chalcopyrite-type zinc tin antimonide, antimony vacancy defect (v_Sb) by ML-HSE06 hybrid DFT (remark: further charges may be stable) → transition level above valence band (+1/0) 0.0 eV
Cs₃Nd₃As₄Se₁₂ (F4̄3m), selenium vacancy defect (v_Se) by ML-HSE06 hybrid DFT (remark: further charges may be stable; 4f levels left out) → transition level above valence band (+1/0) 1.0 eV